ML estimates for materials that may not exist

[ML-r2SCAN+rVV10 with HSE06 band edges] Ibam Ba2ZnAs2(010) on Fm-3m ZrO2(110): band offset CBM(film) − CBM(substrate) = -0.76 eV
[ML-r2SCAN+rVV10 with HSE06 band edges] Li2Te(110) on MgO(100): band offset CBM(film) − CBM(substrate) = -1.79 eV
[ML-r2SCAN+rVV10 with HSE06 band edges] YPtSb(100) on TaON(11-1): band offset CBM(film) − CBM(substrate) = 0.60 eV
[ML-r2SCAN+rVV10 with HSE06 band edges] CrSi2(10-10) on SnTe(100), coincidence cell 2: band offset CBM(film) − CBM(substrate) = 0.69 eV
[ML-r2SCAN+rVV10 with HSE06 band edges] rhombohedral InSe(0001) on InVO4(011): band offset CBM(film) − CBM(substrate) = -0.54 eV
[ML-r2SCAN+rVV10 with HSE06 band edges] I41/amd BaCu2O2(100) on I41/amd TaBO4(100): band offset CBM(film) − CBM(substrate) = -0.01 eV
[ML-r2SCAN+rVV10 with HSE06 band edges] t-HfO2(101) on CdSiAs2(110): band offset CBM(film) − CBM(substrate) = 1.34 eV
[ML-r2SCAN+rVV10 with HSE06 band edges] LiCl(100) on SrMoO4(001): band offset CBM(film) − CBM(substrate) = 3.29 eV
[ML-r2SCAN+rVV10 with HSE06 band edges] ZnSe(110) on CaPdF6(01-12): band offset CBM(film) − CBM(substrate) = 1.29 eV
[ML-r2SCAN+rVV10 with HSE06 band edges] CaS(100) on SiO2(001) [I-42d]: band offset CBM(film) − CBM(substrate) = -1.49 eV
[ML-r2SCAN+rVV10 with HSE06 band edges] orthorhombic SrZrO3(001) on Ca3SiO(001): band offset CBM(film) − CBM(substrate) = -0.17 eV
[ML-r2SCAN+rVV10 with HSE06 band edges] CuInS2(110) on LiI(111): band offset CBM(film) − CBM(substrate) = -3.08 eV
[ML-r2SCAN+rVV10 with HSE06 band edges] NaCl(100) on Cu3VSe4(110): band offset CBM(film) − CBM(substrate) = 1.74 eV
[ML-r2SCAN+rVV10 with HSE06 band edges] K2O(111) on Ta3N5(110): band offset CBM(film) − CBM(substrate) = 1.24 eV
[ML-r2SCAN+rVV10 with HSE06 band edges] BaO2H2(001) on MgCl2(0001): band offset CBM(film) − CBM(substrate) = 2.74 eV
[ML-r2SCAN+rVV10 with HSE06 band edges] AlP(110) on CoAl2O4(111): band offset CBM(film) − CBM(substrate) = -1.88 eV
[ML-r2SCAN+rVV10 with HSE06 band edges] P63/mmc WS2(0001) on P21/c TlAsS2(001): band offset CBM(film) − CBM(substrate) = -0.51 eV
[ML-r2SCAN+rVV10 with HSE06 band edges] P-4m2 InGaSb2(001) [zincblende (100)] on I-4 Cu2ZnSnS4(100): band offset CBM(film) − CBM(substrate) = -0.31 eV
[ML-r2SCAN+rVV10 with HSE06 band edges] LaSb5O12(10-14) on MgB9N(10-11): band offset CBM(film) − CBM(substrate) = -0.15 eV
[ML-r2SCAN+rVV10 with HSE06 band edges] BiScO3(010) on LaSF(001): band offset CBM(film) − CBM(substrate) = 0.52 eV
[ML-r2SCAN+rVV10 with HSE06 band edges] hexagonal CdS(0001)A on RbTmS2(10-14) (remark: 4f levels left out): band offset CBM(film) − CBM(substrate) = -1.09 eV
[ML-r2SCAN+rVV10 with HSE06 band edges] KLaO2(0001) on Cu2SiS3(010): band offset CBM(film) − CBM(substrate) = 3.93 eV
[ML-r2SCAN+rVV10 with HSE06 band edges] MgBr2(0001) on CuInTe2(001), coincidence cell 4: band offset CBM(film) − CBM(substrate) = 2.26 eV
[ML-r2SCAN+rVV10 with HSE06 band edges] Fm-3m SrO(100) on F-43m BeSe(110): band offset CBM(film) − CBM(substrate) = 2.72 eV
[ML-r2SCAN+rVV10 with HSE06 band edges] P2/c Lu2WO6(001) on P-3m1 CaMg2N2(10-11): band offset CBM(film) − CBM(substrate) = -1.51 eV
[ML-r2SCAN+rVV10 with HSE06 band edges] BaMg2Sb2(0001) on trigonal La2O3(01-11): band offset CBM(film) − CBM(substrate) = -1.15 eV
[ML-r2SCAN+rVV10 with HSE06 band edges] CuAlS2(101) on CuBSe2(103): band offset CBM(film) − CBM(substrate) = 0.13 eV
[ML-r2SCAN+rVV10 with HSE06 band edges] cubic CdSe(100) on Er2O2Se(0001) (remark: 4f levels left out): band offset CBM(film) − CBM(substrate) = -2.10 eV
[ML-r2SCAN+rVV10 with HSE06 band edges] P-3m1 SnS2(0001) on Fd-3m C(110): band offset CBM(film) − CBM(substrate) = -3.02 eV
[ML-r2SCAN+rVV10 with HSE06 band edges] hexagonal CdSe(11-20) on Lu2Sn2O7(110), coincidence cell 2: band offset CBM(film) − CBM(substrate) = -1.41 eV
[ML-r2SCAN+rVV10 with HSE06 band edges] AlInP2(112) [zincblende (110)] on MgAl2O4(110): band offset CBM(film) − CBM(substrate) = -1.77 eV
[ML-r2SCAN+rVV10 with HSE06 band edges] SnO2(100) on Cu2CdGeSe4(001): band offset CBM(film) − CBM(substrate) = -0.92 eV